# Estimates from a network trained on simulations for known or invented materials (not calculations)

* monoclinic Sc<sub>3</sub>CsSb<sub>2</sub>AsS<sub>8</sub> (C2/m, monoclinic): ML-r2SCAN+rVV10 Debye temperature 239 K
* tetragonal MgYZn<sub>2</sub> (P4mm, tetragonal): ML-r2SCAN lowest plasma frequency 4.49 eV
* tetragonal Fe<sub>2</sub>WPd (P4/mmm, tetragonal): ML-r2SCAN interband ε2 (1 eV) 54.8
* cubic GePd<sub>2</sub>Au<sub>2</sub> (F-43m, cubic): ML-r2SCAN (remark: probably metallic, and in good metals electrons carry most of the heat) minimum lattice thermal conductivity 0.497 W/(m K)
* Mg2Sc2Se5 (P-3m1), at 300 K: ML-r2SCAN+rVV10 lattice thermal conductivity in 100 nm grains 3.16 W/(m K)
* tetragonal ZnPdTa<sub>6</sub> (I-4m2, tetragonal): ML-r2SCAN interband ε2 (1.5 eV) 36.4
* tetragonal Pt<sub>3</sub>Co<sub>4</sub>V (I4/mmm, tetragonal): ML-r2SCAN states at Fermi level 0.72 per eV per atom
* Li(110) on MgCO3(10−14) (calcite structure): ML-r2SCAN+rVV10 spacing 1.81 Å
* rhombohedral NaHF<sub>2</sub> (R-3m, rhombohedral): ML-r2SCAN vibrational free energy (1000 K) -200 meV/atom
* Y2MgO4 (C2): ML-r2SCAN+U shifted to the HSE06 gap refractive index at 589 nm 1.88
* trigonal CoNiZnF<sub>6</sub> (P-31c, trigonal): ML-r2SCAN+U estimated least direct gap slope with log volume 0.47 eV
* Na$_{5}$CoO$_{2}$Se (P4/mmm, no. 123): ML-r2SCAN shifted to the HSE06 gap direct absorption at 589 nm 0.0 per μm
* orthorhombic Cu<sub>3</sub>Ga<sub>6</sub>Zn<sub>3</sub>Ti<sub>2</sub>Sc<sub>4</sub> (Pmma, orthorhombic): ML-r2SCAN least unscreened plasma energy over polarisations 1.80 eV
* Ta2Cu2P2Ru (P4/mnc): ML-r2SCAN cohesive energy with spin-orbit coupling 5.54 eV/atom
* rhombohedral Cr<sub>2</sub>GeMoTe<sub>6</sub> (R3, rhombohedral): ML-r2SCAN+rVV10 log moment slope with log volume 0.63
* S5H9LiO2 (P21/c): ML-r2SCAN+rVV10 estimated gap slope with log volume 0.38 eV
* orthorhombic InZn<sub>2</sub>PTe<sub>2</sub> (Imm2, orthorhombic): ML-r2SCAN+rVV10 and r2SCAN hole polaron binding 10.7 meV
* cubic Ti<sub>3</sub>PbBa<sub>4</sub>O<sub>12</sub> (Im-3m, cubic): ML-r2SCAN + SOC conduction spin splitting 0.0 meV
* rhombohedral Al<sub>17</sub>ZrBa (R3m, rhombohedral): ML-r2SCAN interband ε2 (1.5 eV) 52.0
* Si3H4 (P3): ML-r2SCAN volume 15.6 Å³/atom
* TiVN (Pmmn): ML-r2SCAN rms Fermi velocity 3.46 ×10⁵ m/s
* hexagonal SnNb<sub>4</sub>Ge<sub>2</sub>N (P-6m2, hexagonal): ML-r2SCAN (remark: probably metallic, and in good metals electrons carry most of the heat) minimum lattice thermal conductivity 0.97 W/(m K)
* tetragonal Pd<sub>3</sub>NiSe<sub>4</sub> (P4<sub>2</sub>/m, tetragonal): ML-r2SCAN elastic constant (C33) 164 GPa
* orthorhombic ordered Mo<sub>0.5</sub>W<sub>0.5</sub>Rh<sub>2</sub> (Amm2, orthorhombic): ML-r2SCAN log moment slope with log volume 7.19